Inset: GeC (P63mc); ML-estimated stiffness coefficient C33 = 408 GPa.
Inset: GdC6 (P6/mmm); ML-estimated stiffness coefficient C33 = 198 GPa.